Properties predicted by machine learning for real and hypothetical materials

BiScO3/Sr0.5Pb0.5TiO3 on PrScO3(001)
functional: an ML model of a dielectric-dependent hybrid with spin–orbit coupling
remark: this method failed a lab check
conduction band step from BiScO3 to Sr0.5Pb0.5TiO3: -0.74 eV

KTa0.5Sb0.5O3/CaSnO3 heterojunction, coherently strained to (001)-oriented BaTiO3
functional: an ML model of a dielectric-dependent hybrid with spin–orbit coupling
remark: this method failed a lab check
conduction band step from KTa0.5Sb0.5O3 to CaSnO3: -0.43 eV

SrSnO3/YScO3 heterojunction, coherently strained to (001)-oriented LaYO3
functional: an ML model of a dielectric-dependent hybrid with spin–orbit coupling
remark: this method failed a lab check
conduction band step from SrSnO3 to YScO3: 2.94 eV

Ba0.5Ca0.5ZrO3/La0.5Bi0.5In0.5Y0.5O3 on La0.5Bi0.5Al0.5Y0.5O3(001)
functional: an ML model of a dielectric-dependent hybrid with spin–orbit coupling
remark: this method failed a lab check
conduction band step from Ba0.5Ca0.5ZrO3 to La0.5Bi0.5In0.5Y0.5O3: -0.11 eV

CaHfO3/NaNbO3 heterojunction, coherently strained to (001)-oriented SrTiO3
functional: an ML model of a dielectric-dependent hybrid with spin–orbit coupling
remark: this method failed a lab check
conduction band step from CaHfO3 to NaNbO3: -3.09 eV

β-(Al0.625Ga0.375)2O3/β-(Al0.75Ga0.25)2O3 heterojunction, coherently strained to (010)-oriented β-Ga2O3
functional: an ML model of a dielectric-dependent hybrid with spin–orbit coupling
remark: this method failed a lab check
conduction band step from β-Al1.25Ga0.75O3 to β-Al1.5Ga0.5O3: 0.18 eV

PbHfO3/SrHfO3 heterojunction, coherently strained to (001)-oriented PbSnO3
functional: an ML model of a dielectric-dependent hybrid with spin–orbit coupling
remark: this method failed a lab check
conduction band step from PbHfO3 to SrHfO3: 1.71 eV

SrZr0.5Ti0.5O3/BiInO3 on KNb0.25Sb0.75O3(001)
functional: an ML model of a dielectric-dependent hybrid with spin–orbit coupling
remark: this method failed a lab check
conduction band step from SrZr0.5Ti0.5O3 to BiInO3: 0.00 eV

K0.5Na0.5NbO3/CaSn0.5Ge0.5O3 heterojunction, coherently strained to (001)-oriented K0.5Ag0.5SbO3
functional: an ML model of a dielectric-dependent hybrid with spin–orbit coupling
remark: this method failed a lab check
conduction band step from K0.5Na0.5NbO3 to CaSn0.5Ge0.5O3: 0.96 eV

β-AlGaO3/β-Ga2O3 heterojunction, coherently strained to (010)-oriented β-Al0.75Ga1.25O3
functional: an ML model of a dielectric-dependent hybrid with spin–orbit coupling
remark: this method failed a lab check
conduction band step from β-AlGaO3 to β-Ga2O3: -1.14 eV

SrHf0.5Ge0.5O3/BaTiO3 heterojunction, coherently strained to (001)-oriented BaTiO3
functional: an ML model of a dielectric-dependent hybrid with spin–orbit coupling
remark: this method failed a lab check
conduction band step from SrHf0.5Ge0.5O3 to BaTiO3: -2.96 eV

Sr0.5Ca0.5HfO3/AgTa0.5Nb0.5O3 heterojunction, coherently strained to (001)-oriented La0.5Y0.5Al0.5Sc0.5O3
functional: an ML model of a dielectric-dependent hybrid with spin–orbit coupling
remark: this method failed a lab check
conduction band step from Sr0.5Ca0.5HfO3 to AgTa0.5Nb0.5O3: -2.65 eV